A machine-learned model estimated all of the following values to approximate the stated functional; they are not calculations or measurements. Some random noise has been added.

The surrogate HSE binding energy (> 0 is attractive) for neutral defects for interstitial Na next to interstitial S in 2H-WSe2 (P63/mmc) is 0.4 eV.
The value we adopt for the surrogate HSE pair binding energy (> 0 is attractive) for neutral defects of the Nb_i-H_O associate in hexagonal lanthanum(III) oxide (P-3m1) is 2.0 eV.
The value we adopt for the surrogate HSE E_bind for neutral defects (energy cost of separating the pair) of the Fᵢ–Te_O pair in m-hafnium oxide is 1.7 eV.
The surrogate HSE value of the pairwise binding energy for an added Al atom on top of the layer directly beside Na at a site normally held by W in 1L WS₂ (remark: all defects neutral) is 2.69 eV.
The value we adopt for the surrogate HSE binding energy Eb for neutral pair from neutral constituents (> 0 is attractive) of a defect pair of tellurium on the sulfur site and vanadium on the tungsten site in 2H-WS₂ is 0.36 eV.
